Approximate values: calculated results with some random noise added.

The approximate DFT (r2SCAN) value of the Gibbs energy of GB segregation for magnesium in aluminum at 850 K is -0.25 eV.
Approximate hybrid DFT (HSE06) puts the binding energy Eb (positive means attraction) for (S_N-N_i)^{1+} formed from S_N^{1+} + N_i^{0} for the sulfur-nitrogen pair (S_N–N_i) in GaN (gallium(III) nitride) at -1.12 eV.
System: hydrogen in tungsten at 700 K; functional: approximate DFT (r2SCAN); E_seg,min: -0.89 eV.
The band offset VBM(arsenene) − VBM(HfSSe) for HfSSe on arsenene (remark: this method failed a lab check: barrier for holes), according to approximate r2SCAN+rVV10 with HSE06 band edges, is 0.6 eV.
Approximate hybrid DFT (HSE06) partition energy ΔE_part (Si0.5Ge0.5 − Si) for Ga substituting for Ge or Si at the Si0.5Ge0.5/Si(110) heterointerface (areal density 1.19 × 10¹⁴ cm⁻²) (remark: the alloy is an ordered stand-in): about -0.30 eV.
